ML estimates for materials that may not exist (not first-principles results).

ML-r2SCAN gives the (100) surface of Sc4SN3 (space group I4/mmm) a WF of 2.30 eV. ML-r2SCAN gives Zr5Sc5Sb6 (space group Amm2, orthorhombic) a plasma frequency ω_p of 2.24 eV. ML-r2SCAN predicts that a (101) slab of Nb2Eu6C7 (space group C2, monoclinic) has a surface energy per unit area of 0.98 J m-2. ML-HSE06 predicts that Sn2Cd2SbP3 (space group C2, monoclinic) has an estimated electronic band gap of 0.78 eV. ML-r²SCAN+rVV10 with HSE06 band edges gives yttrium diboride (10-10)/RbTmO2 (0001) (remark: this method failed a lab check; 4f levels left out) an electron injection barrier of 4.46 eV. ML-r2SCAN gives Rh2PdIrTa2Ca (space group P3m1, trigonal) a plasma frequency ω_p of 3.22 eV. ML-r2SCAN gives amorphous SiO2/HfO2 with an oxide layer of 50% Li and 50% V (remark: a learned potential made the glass; this method failed a lab check; the HfO2 is largely crystalline) a threshold voltage shift of -0.723 V. ML-r2SCAN gives the In–Pt antisite pair in InPt3Sc4 (space group R-3m, rhombohedral) (charge: 0) an E_f (close antisite pair) of 0.31 eV.